# Values estimated by a neural network (not calculations)

Calculations on Ta51Y16Ga7B26 glass with ML-r2SCAN (remark: a learned potential made the glass) yield a formation energy of -0.09 eV/atom.
Calculations on interstitial P in Mg2Ge in Fm-3m (in the growth that favours it most) with ML-r2SCAN with HSE06 band edges (remark: further charges may be stable) yield a formation energy with Fermi level in mid gap of 2.34 eV.
Calculations on amorphous Ge12Si21As16Te39Se12 with ML-r2SCAN+D3 (remark: a learned potential made the glass) yield a predicted gap without tail states of 1.27 eV.
With ML-r2SCAN and r2SCAN+rVV10, we obtain for triclinic C16H10N4 in P-1 an electronic permittivity of 3.45.
With ML-r2SCAN+rVV10 with HSE06 band edges, we obtain for ZrSiO4 (100) (I41/amd) with a BaSe (100) (Fm-3m) overlayer a valence offset (film less substrate) of 3.21 eV.
With ML-r2SCAN, we obtain for the triclinic Mg4Mn3Tc (011) surface in P1 a work function of 3.47 eV.
Calculations on monoclinic Na4Co2Si3O10 in C2/c with ML-r2SCAN yield a hole mass of 17.9 m_e.
With ML-r2SCAN+rVV10, we obtain for amorphous Ta43Ba34Nb23 oxide (remark: a learned potential made the glass) a formation energy of -3.15 eV/atom.
Calculations on a Ga-on-Ca antisite (GaCa) in monoclinic CaGa2O4 in P21/m with ML-DD-RSH-CAM (remark: further charges may be stable) yield a transition level above valence band (+1/0) of 4.72 eV.
Calculations on amorphous Al5Te5Se11S79 with ML-r2SCAN+rVV10 (remark: a learned potential made the glass) yield a formation energy of -0.01 eV/atom.
Calculations on orthorhombic CsBa2Ag2AuSe3 in Cmcm with ML-r2SCAN+rVV10 yield a formation energy of -1.25 eV per atom.
Calculations on monoclinic Li2HgSiSeS3 in Cm with ML-r2SCANh yield a static dielectric constant of 10.2.
With ML-r2SCAN+rVV10 with HSE06 band edges, we obtain for Co (10-11) (P63/mmc)/Mg2Ge (111) (Fm-3m) (remark: this method failed a lab check) an electron barrier of -0.07 eV.
With ML-r2SCAN+rVV10, we obtain for Ba4Ga5Sb3As5 in P63mc a formation energy of -0.83 eV per atom.
With ML-r2SCAN, we obtain for monoclinic Y3ZrN4 in C2/m a shear modulus of 143 GPa.
Calculations on amorphous 80.6HfO2·7.5B2O3·11.8SiO2 with ML-r2SCAN (remark: a learned potential made the glass) yield a static dielectric constant of 14.8.